crystal  space group  method  hole effective mass [m_0]
BaB$_{4}$S$_{7}$  P$\bar{3}$m1, No. 164  ML-r2SCAN+rVV10  1.05
N16H6S6  C2/c  ML-r2SCAN+rVV10  7.5
YTa3S6  P63/mcm  ML-r2SCAN  0.41
RbNaNiP$_{2}$  Cmcm, No. 63  ML-r2SCAN  1.00
Fr2BeSnF6  P1  ML-r2SCAN  4.5
CdCrH5  C2221  ML-r2SCAN  1.96
SrAg$_{2}$SnBr$_{6}$  R$\bar{3}$, No. 148  ML-r2SCAN+rVV10  1.79
YAsO$_{4}$  Cmcm, No. 63  ML-r2SCAN  2.86
C$_{14}$H$_{13}$BrN$_{2}$O$_{2}$S  P$\bar{1}$, No. 2  ML-r2SCAN+rVV10  9.1
BaTb$_{8}$Be$_{3}$Zn$_{4}$S$_{20}$  Pc, No. 7  ML-r2SCAN  1.20
CaB4O6F2  Cc  ML-r2SCAN  9.4
Ba$_{4}$TiP$_{4}$  P6$_{3}$mc, No. 186  ML-r2SCAN+rVV10  1.01
BaCa3Te4  P63/mmc  ML-r2SCAN+rVV10  0.56
KNbN$_{2}$  I$\bar{4}$2d, No. 122  ML-r2SCAN  1.02
melilite-type Sr$_{2}$Ga$_{2}$GeO$_{7}$  -  ML-r2SCAN+rVV10  5.9
C$_{6}$H$_{4}$MgN$_{4}$S$_{2}$  C2/c, No. 15  ML-r2SCAN+rVV10  5.4
K2SrVB5O12  C2/m  ML-r2SCAN  6.4
Cs$_{3}$K$_{2}$Al$_{4}$In$_{3}$Se$_{12}$  P$\bar{6}$2m, No. 189  ML-r2SCAN+rVV10  3.3
RbV$_{3}$O$_{8}$  P2$_{1}$/m, No. 11  ML-r2SCAN  7.8
Cr$_{2}$InGa$_{7}$Ag$_{4}$B$_{8}$F$_{48}$  I$\bar{4}$2m, No. 121  ML-r2SCAN  37
K$_{2}$Ca(CO$_{3}$)$_{2}$  R$\bar{3}$m, No. 166  ML-r2SCAN  2.46
Sc$_{2}$Nb$_{2}$Ni$_{2}$PbO$_{11}$  P4$_{2}$/mnm, No. 136  ML-r2SCAN+U  3.02
CaP$_{8}$N$_{14}$  Cmcm, No. 63  ML-r2SCAN  2.36
K$_{2}$TaSi$_{29}$HgAsN$_{44}$  I$\bar{4}$, No. 82  ML-r2SCAN  7.1
AgY$_{2}$SbO$_{6}$  C2, No. 5  ML-r2SCAN  3.2
MnAl2Nb2(PO4)6  R-3  ML-r2SCAN+U  8.5
CsV(SO$_{4}$)$_{2}$  P$\bar{3}$, No. 147  ML-r2SCAN+U  9.0
Ba$_{2}$MgSe$_{3}$  Imm2, No. 44  ML-r2SCAN+rVV10  0.96
MgNb$_{2}$Rh$_{3}$Bi$_{3}$  Cc, No. 9  ML-r2SCAN  1.27
Hg2In4O2SeS4Cl2  Pm  ML-r2SCAN+rVV10  1.29
BaTi(AsS$_{4}$)$_{2}$  P2$_{1}$/m, No. 11  ML-r2SCAN  1.42
Na$_{3}$CdH$_{5}$  I4/mcm, No. 140  ML-r2SCAN  1.16